Surrogate-model predictions

When Pd migration by the interstitial mechanism in Cu2O (Pn-3m) (cuprite, charge +2) is calculated with surrogate r2SCAN, the migration energy is 0.61 eV.
When N on interstitial sites carrying total charge -1 in ZrO2 (P21/c) (monoclinic) is calculated with estimated r2SCAN, the rate-limiting migration barrier is 1.95 eV.
We ran ML-predicted r2SCAN on interstitially diffusing Al in the +1 charge state in ZrSiO4 (I41/amd) (zircon-type) and found that its migration energy is 1.31 eV.
When the +2 state of Ba in interstitial configuration in Hf0.5Zr0.5O2 in hafnia's polar orthorhombic form, with Hf and Zr in alternate (001) planes is calculated with surrogate r2SCAN, the migration barrier is 1.91 eV.
When interstitial W atoms carrying total charge +6 in monoclinic HfO2 is calculated with surrogate r2SCAN, the migration barrier is 2.4 eV.
When As_int in charge state +1 in garnet Y3Al5O12 is calculated with ML-estimated HSE06, the migration energy is 0.76 eV.
We ran ML-r2SCAN on interstitial Hf diffusion in WSe2 (P63/mmc) (bulk 2H, charge +1) and found that its energy barrier for diffusion (excluding formation) is 1.79 eV.
We ran surrogate r2SCAN on interstitial Ti in the +2 charge state in silicon and found that its hopping barrier for long-range diffusion is 1.5 eV.
When interstitial Fe atoms [0] in LaAlO3 (rhombohedral) is calculated with ML-estimated r2SCAN, the migration barrier is 1.31 eV.
We ran surrogate r2SCAN on diffusing Pd interstitials with charge +1 in litharge-type SnO and found that its migration barrier is 0.54 eV.
We ran ML-estimated HSE06 on Au atom at an interstitial site carrying total charge +2 in CaF2 (fluorite-type) and found that its kinetic barrier to long-range diffusion is 1.97 eV.
We ran ML-estimated HSE06 on H_int [-1] in SnO2 (rutile) and found that its migration barrier is 0.77 eV.
When the +2 state of W interstitial in 4H-SiC is calculated with ML-predicted HSE06, the rate-limiting migration barrier is 2.63 eV.
When N_As–V_As pair, q = +1 in zinc-blende AlAs is calculated with ML-estimated r2SCAN, the migration barrier is 3.02 eV.
We ran ML-r2SCAN on Ru-site W with an adjacent Ru vacancy in Ru (hcp) and found that its migration barrier is 2.43 eV.
We ran ML-estimated r2SCAN on As migration by the vacancy mechanism in AlN (P63mc) (wurtzite, on N's site, paired with a vacancy of N, charge +3) and found that its rate-limiting migration barrier is 3.45 eV.
When strontium hopping via vacancies in GaP (F-43m) (zinc-blende, on Ga's site, paired with a vacancy of Ga, charge -4) is calculated with ML-predicted r2SCAN, the migration barrier is 2.46 eV.
We ran estimated r2SCAN on Au atom at an interstitial site [+1] in InP (F-43m) (zinc-blende) and found that its migration energy is 0.61 eV.
We ran surrogate HSE06 on Pt interstitial, q = +1 in rhombohedral YOF and found that its energy barrier for diffusion (excluding formation) is 1.71 eV.
We ran ML-predicted HSE06 on P on O moving with a neighbouring V_O carrying total charge -1 in ZnO (P63mc) (wurtzite) and found that its long-range migration barrier is 2.98 eV.